# Learned estimates of DFT results for materials that may not exist (not first-principles results)

We ran ML-r²SCAN+rVV10 on amorphous In82Si10Ge8 oxide (remark: a learned potential made the glass) and found that its mass density (ρ) is 6.28 g/cm³.
We ran ML-DFT-r2SCAN on amorphous SiO2/HfO2 with a mixed-oxide dipole layer (75% Be, 25% Gd) (remark: a learned potential made the glass; this method failed a lab check; the HfO2 is largely crystalline) and found that its V_t shift is -0.089 V.
We ran ML-DFT-r2SCAN on amorphous Sn32.5Hf1.4O62.8N3.3 (remark: a learned potential made the glass) and found that its dielectric constant κ (static) is 15.5.
When Ac2CaMnO6 in C2/m is calculated with ML-DFT-HSE06, the estimated energy gap is 4.10 eV.
When amorphous SrSe9 is calculated with ML-DFT-r2SCAN (remark: a learned potential made the glass), the dielectric constant κ (static) is 10.2.
We ran ML-r²SCAN+U+rVV10 on Cs2RbTl2Cr3Cl15 in P312 and found that its m_h* is 8.1 m0.
When a Lu2Po4Yb(1 0 -1) slab in P2/m is calculated with ML-r²SCAN+rVV10, the surface formation energy is 0.49 J m⁻².
We ran ML-r²SCAN+rVV10 on Sr2CoCaON in P4/nmm and found that its estimated energy gap is 0.00 eV.